Estimates for ideal, clean interfaces

{"compound": "Pnma Ru2Si(100) on P-3m1 Zr5Te6(10-10)", "method": "ML-r2SCAN+rVV10", "work of separation [J/m²]": 3.11}
{"compound": "P4/mbm Ta3B2(110) on R-3m Y2C(0001)", "method": "ML-r2SCAN+rVV10", "work of separation [J/m²]": 3.25}
{"compound": "Ce(111) on Mo2N(100) (anti-anatase structure)", "method": "ML-r2SCAN+rVV10", "remark": "this method has passed no lab check, and failed one on pairs that react", "work of separation [J/m²]": 3.21}
{"compound": "SrSi₆N₈(100)/KErTe₂(101̄4) interface", "method": "ML-r2SCAN+rVV10", "work of separation [J/m²]": 1.22}
{"compound": "HfRu(110)/Cd(101̄1) interface", "method": "ML-r2SCAN+rVV10", "work of separation [J/m²]": 2.5}
{"compound": "R-3m Pt3Te4(0001) on Pbcn W2C(101)", "method": "ML-r2SCAN+rVV10", "work of separation [J/m²]": 2.3}
{"compound": "P63/mcm Zr5Ge3(10-10) on P-4m2 HgCdTe2(100) [zincblende (110)]", "method": "ML-r2SCAN+rVV10", "remark": "this method failed a lab check: work of separation", "work of separation [J/m²]": 2.27}
{"compound": "ilmenite-type MgTiO₃(101̄4) covered by Fe(110)", "method": "ML-r2SCAN+rVV10", "remark": "this method failed a lab check: a work of adhesion's change between two substrates", "work of separation [J/m²]": 1.74}
{"compound": "I4/mmm MoSi2(001) on Fm-3m Pt(100)", "method": "ML-r2SCAN+rVV10", "work of separation [J/m²]": 5.29}
{"compound": "NbRu(101)/Ta(110) interface", "method": "ML-r2SCAN+rVV10", "work of separation [J/m²]": 5.01}
{"compound": "GeSb₂Te₄(0001)/RbLaS₂(0001) interface", "method": "ML-r2SCAN+rVV10", "work of separation [J/m²]": 0.25}
{"compound": "Cmcm LaRh(010) on P63/mmc Ru2B3(10-11)", "method": "ML-r2SCAN+rVV10", "work of separation [J/m²]": 3.1}
{"compound": "Fm-3m DyH2(111) on Cmcm ScGe(111)", "method": "ML-r2SCAN+rVV10", "work of separation [J/m²]": 1.5}
{"compound": "CsAu(100)/cubic CdSe(100) interface", "method": "ML-r2SCAN+rVV10", "work of separation [J/m²]": 1.17}
{"compound": "Ca(111) on LiNbO3(11−20) (lithium niobate structure)", "method": "ML-r2SCAN+rVV10", "remark": "this method failed a lab check: a work of adhesion's change between two substrates", "work of separation [J/m²]": 1.92}
{"compound": "Im-3m Cr(111) on P6/mmm ScB2(11-20)", "method": "ML-r2SCAN+rVV10", "work of separation [J/m²]": 4.09}